Estimates, from a fitted model

Columns: ML-estimated polycrystalline bulk modulus [GPa]; ML-estimated Debye temperature θ_D [K]; ML-estimated thermal conductivity [W/(m K)]; ML-estimated volume per atom [Å³]
Pb(WO4)2 (P213, cubic), 60, 249, 2.44, 17.0
Si0.8Al0.2O1.972H0.016 (P42/mnm), 240, 963, 13.5, 9.5
Sr2TaCrSn2O10, 140, 446, 1.81, 12.9
La5Ru2, 43, 157, 0.73, 30
Fe0.97Ni0.03, 160, 456, 68, 11.8
Mn3.88Co0.12P2O9, 110, 497, 2.83, 11.8
MgN2, 90, 573, 13.6, 11.4
HfFe2O5 (P21/c, monoclinic), 180, 499, 5.6, 11.2
Sr0.92Ni4Sb5.88Sn6.12, 90, 268, 15.0, 23
Sn3.968Ge0.04P2.92, 50, 269, 16.8, 23
Nb0.1Mo0.9 (Im-3m, cubic), 250, 442, 112, 15.7
Na2HgTe2WO9, 41, 247, 0.80, 15.0
K2Te4O13 (P21/c, monoclinic), 100, 369, 3.72, 14.3
Ba3Mn2Ni9Ge8, 80, 273, 10.4, 17.3
Sr2Mn3O8, 130, 472, 3.67, 12.4
Nd2Mn2O7 (Fd-3m, cubic), 190, 529, 3.90, 11.6
Ba3Tm2O5H2 (I4/mmm, tetragonal), 80, 307, 1.87, 16.5
Fe(ClO3)2, 20, 261, 2.88, 14.7
CaBiO2Br, 45, 217, 1.52, 20
ZnCoP, 130, 427, 7.7, 13.1
BrNd6O4Sb3, 70, 251, 1.70, 24
K2Mg0.9Zn0.1C2O6, 56, 437, 2.47, 12.3
Pr2FeO4, 130, 388, 2.64, 13.6
Ni0.03Fe0.99Se, 33, 205, 4.05, 19.1